Calculated results with some random noise added

Rh [Fm-3m], vacancy-mediated Mg diffusion, fcc, on Rh's site, paired with a vacancy of Rh
functional: approximate r2SCAN
activation energy for migration (in all three dimensions): 2.26 eV

monoclinic HfO2 [P21/c], Ca_Hf substitution next to interstitial hydrogen
functional: approximate HSE06
remark: the host may rearrange around Ca_Hf(0)
charge-neutral pair binding energy: 3.63 eV

α-quartz SiO2, complex of Zr on the Si site and Zr on the Si site
functional: approximate HSE06
pair binding energy at total charge -1: 0.3 eV

θ-Al2O3, H interstitial paired with the H_i defect at nearest-neighbour distance
functional: approximate HSE06
ε(0/-2) referenced to the valence band edge: 5.15 eV

4H-SiC, complex of a chlorine atom occupying a carbon site and a silicon vacancy
functional: approximate HSE06
remark: v_Si can rearrange into a lower defect
fixed-charge binding energy for Cl_C(+2) + v_Si(-1) → Cl_C–v_Si(+1): 5.33 eV

bixbyite In2O3, complex of substitutional zinc on the indium sublattice and a hydrogen atom at an interstitial site
functional: approximate HSE06
binding energy for Zn_In(-1) + H_i(+1) → Zn_In–H_i(0): 1.58 eV

periclase (MgO), B_Mg-Li_Mg pair
functional: approximate HSE06
binding energy of the complex formed via B_Mg(+1) + Li_Mg(0) → B_Mg–Li_Mg(+1): 0.55 eV

hexagonal La2O3, extra, interstitial H atom paired with a H atom at an interstitial site
functional: approximate HSE06
binding energy in the neutral charge state: 3.04 eV

β-Ga2O3, Hf_Ga-Zr_Ga pair
functional: approximate HSE06
pair binding energy at total charge +2: -0.5 eV

rutile GeO2, one N atom in place of a host O atom in the first coordination shell of N substituting for O
functional: approximate HSE06
E(-1/-2) − E_VBM: 2.86 eV

InGaZnO4, +3 state of Al_int, ordered crystalline
functional: approximate r2SCAN
remark: r2SCAN's barrier changed by +0.46 eV from the smaller supercell to the larger, so it may not be converged in the cell's size; In r2SCAN a form with the displaced host atom further from the guest, or the host further rearranged, lies up to 0.2 eV below the lowest compact form
energy barrier for diffusion (excluding formation) (along [0 1 0]): 1.34 eV

Y2O3 [Ia-3], interstitial K diffusion, bixbyite, charge +1
functional: approximate r2SCAN
migration barrier (in all three dimensions): 1.57 eV